However they are worded, all statements below give machine-learned estimates of the named method's results, not calculations or measurements. Some random noise has been added.

Going by estimated r2SCAN, the minimum segregation energy (interface minus semiconductor interior, at the most favourable site) for Ni on SiGe(110) with the Se-on-Si substitution at the interface (remark: an idealized interface) should be -1.7 eV.
Our estimated HSE06 estimate of the pair binding energy for the nearest-neighbour configuration of the Be monovacancy and Li substituting for Be in wurtzite BeO (remark: all defects neutral) is 0.5 eV.
The estimated r2SCAN functional places the relaxed separation energy per unit area for Ti(0001) on Sr-ended orthorhombic perovskite-type SrHfO3(010) with 10.0 atoms/nm² of S where the two meet (remark: not checked against measurements) at 0.72 J/m².
Note that the estimated HSE06 defect binding energy (pair and separate parts all uncharged, positive means bound) for the nearest-neighbour pair of a single Si vacancy and substitutional Ru on the Si site in SiGe is 0.56 eV.
Note that the estimated r2SCAN segregation energy (minimum dopant energy over interface sites minus its energy within the semiconductor) for Cr on Si(001) with the Mo_i defect at the interface (remark: an idealized interface) is -2.75 eV.
If you need the segregation energy (minimum dopant energy over interface sites minus its energy within the semiconductor) for the Er5Si3/Si(001) interface with the B_Si substitutional defect (remark: an idealized interface), estimated r2SCAN gives -0.81 eV.
Our estimated r2SCAN estimate of the interface segregation energy (referenced to the dopant inside the semiconductor, negative if the best interface site attracts it) for As at a site normally held by Si at the interface that Si(110) forms with Ti3Rh5 (remark: an idealized interface) is -0.9 eV.
Based on estimated HSE06, the neutral-pair binding energy (positive when the pair is more stable than its separate neutral parts) for an interstitial Mn atom adjacent to a single Cd atom replacing Ge in SiGe is estimated at 1.80 eV.
The estimated HSE06 value of the pair binding energy (energy of the isolated neutral defects minus that of the neutral pair) for the B-on-Si substitution in the first coordination shell of substitutional N on the Si site in SiGe, ordered as zinc blende (the real alloy is random) is 1.00 eV.
The predicted interfacial work of separation for the Ag(001)/Ta-ended 211 MAX-type Ta2AlC(0001) interface with Ti at 14.3 atoms per nm² (remark: not checked against measurements), using estimated r2SCAN, is about 2.74 J/m².
For the neutral complex binding energy of the Li_Ge substitutional defect next to a single Au atom replacing Ge in SiGe, ordered as zinc blende (the real alloy is random), estimated HSE06 yields 0.8 eV.
For the Ga-on-Si substitution and the O monovacancy on neighbouring sites in HfSiO4 (I41/amd) (remark: all defects neutral), the pairwise binding energy at the estimated HSE06 level of theory is about 4.2 eV.
Estimated HSE06 predicts the defect-defect binding energy for interstitial Sc and an interstitial Zn atom in adjacent positions in the GaSb (F-43m) lattice (remark: all defects neutral) to be 0.8 eV.
Next is the vacancy-centred GaZn2V cluster in silicon (remark: all defects neutral), where estimated HSE06 puts the total cluster binding energy at 5.21 eV.
Entry for Sr substituting for Ge next to the Cu_i defect in germanium: estimated HSE06 pair binding energy (energy of the isolated neutral defects minus that of the neutral pair) = about 2.2 eV.
The estimated HSE06 result for the neutral-pair binding energy (positive when the pair is more stable than its separate neutral parts) of a vacancy on the O sublattice in hexagonal La2O3 after capturing the Cr_i defect is about 1.6 eV.
For reference, the estimated HSE06 neutral-pair binding energy for the first-neighbour pair formed by an interstitial O atom and the N_i defect in InP is about 2.16 eV.
